{"formula": "P (elemental phosphorus)", "sg": "R-3m", "case": "Ag as a dilute alloying solute", "xc": "ML-r2SCAN+rVV10", "heat of solution from its element [eV]": 1.23}
{"formula": "SrLiMg2ScTe4S", "sg": "Cmcm", "xc": "ML-DFT-HSE06", "estimated band gap [eV]": 1.69}
{"formula": "wolframite-structured MgWO4(−111)–Ni(111) interface", "xc": "ML-r2SCAN+rVV10", "remark": "this method failed a lab check", "work of separation [J/m²]": 1.10}
{"formula": "(Al2O3)0.381(SiO2)0.403(B2O3)0.112(ZrO2)0.104 glass", "xc": "ML-r2SCAN+rVV10", "remark": "a learned potential made the glass", "density [g/cm³]": 2.87}
{"formula": "Ge3N4", "sg": "Fd-3m", "case": "N vacancy", "xc": "ML-DD-RSH-CAM", "remark": "further charges may be stable", "transition level above valence band (+1/0) [eV]": 3.15}
{"formula": "AgBiS2 (silver bismuth sulphide)", "sg": "P4_12_12", "xc": "ML-HSE06 with spin-orbit coupling", "estimated band gap [eV]": 1.15}
{"formula": "Ra2Zr7O16", "sg": "R-3", "xc": "ML-DFT-r2SCAN", "static permittivity": 21.9}
{"formula": "Mg3Ti2O7", "sg": "P-1", "xc": "ML-DFT-r2SCAN", "static permittivity": 21.9}
{"formula": "(ZrO2)0.582(SiO2)0.36(P2O5)0.058 glass", "xc": "ML-DFT-r2SCAN", "remark": "a learned potential made the glass", "static dielectric constant": 11.7}
{"formula": "(SnO2)0.5(GeO2)0.26(SiO2)0.24 glass", "xc": "ML-r2SCAN+rVV10", "remark": "a learned potential made the glass", "density [g/cm³]": 4.81}
{"formula": "β-Ga2O3(100) with a Lu3Si5 overlayer", "xc": "ML-r2SCAN with HSE06 band edges", "remark": "this method failed a lab check", "electron barrier [eV]": 0.00}
{"formula": "Ca2MgPd2Au6", "sg": "P-3m1", "xc": "ML-DFT-r2SCAN", "shear modulus [GPa]": 25.6}
{"formula": "Mg8Zr5Ga6Ni2", "sg": "P6/mmm", "xc": "ML-DFT-r2SCAN", "plasma frequency [eV]": 2.48}
{"formula": "In2Ir4AlNi", "sg": "P4/mmm", "xc": "ML-DFT-r2SCAN", "bulk modulus [GPa]": 226}
{"formula": "Ba3SiTeSe4", "sg": "I4/mcm", "case": "Te vacancy defect (Vac_Te)", "xc": "ML-DFT-HSE06", "remark": "further charges may be stable", "transition level above valence band (0/-1) [eV]": 2.34}
{"formula": "As2O5 (arsenic anhydride)", "sg": "Im-3", "case": "calculated at 300 K", "xc": "ML-DFT-r2SCAN", "isotopically pure lattice thermal conductivity [W/(m K)]": 9.7}